* HfMg<sub>2</sub>Ni<sub>3</sub>Pt<sub>6</sub> [P4/mmm, No. 123]: ML-r²SCAN shear modulus 90 GPa
* Al<sub>7</sub>Sn<sub>2</sub>GeSiSb<sub>7</sub> [P3m1, No. 156]: ML-r²SCAN+rVV10 formation energy -0.15 eV per atom
* RbHgBrF<sub>2</sub> [P2<sub>1</sub>/m, No. 11]: ML-r²SCAN electronic permittivity by r2SCAN 2.92
* Hf<sub>2</sub>RuPtBi<sub>2</sub> [I-42d, No. 122], vacancy on the bismuth sublattice, in the growth environment that most promotes this defect: ML-r²SCAN with HSE06 band edges (remark: further charges may be stable) formation energy with Fermi level in mid gap 4.41 eV
* Ag2CdGeS4 [I-42m], (001) surface: ML-r²SCAN surface energy 0.33 J/m²
* TcO<sub>3</sub>F homobilayer: ML-r²SCAN+rVV10 (remark: this method failed a lab check) work of separation 0.277 J/m²
* Cd<sub>3</sub>Ga<sub>2</sub>S<sub>6</sub> [Fdd2, No. 43], substitutional bromine on the sulfur site: an ML model of the study of a defect (r²SCAN, against HSE06's band edges) (remark: further charges may be stable) defect's formation energy in mid-gap, under the growth that favours it 0.06 eV
* K<sub>2</sub>LiPO<sub>4</sub> [C2/m, No. 12]: ML-r²SCAN bulk modulus 48.1 GPa
* V(110)/ML InSe: ML-r²SCAN+rVV10 unrelaxed work of separation 4.69 J/m²
* HfO<sub>2</sub>(111) (Fm-3m)/ThOS(001) (P4/nmm) interface: ML-r²SCAN+rVV10 (remark: this method failed a lab check) work of separation 0.88 J/m²
* Hf<sub>2</sub>Ag<sub>5</sub>SbO<sub>8</sub> [P2<sub>1</sub>/m, No. 11]: ML-r²SCAN mean lattice thermal conductivity with one isotope of each element at 300 K by the Boltzmann equation in r2SCAN 3.04 W/(m K)
* K<sub>3</sub>Na<sub>6</sub>HoTm<sub>2</sub>P<sub>6</sub> [P1, No. 1]: ML-r²SCAN+rVV10 formation energy -0.86 eV per atom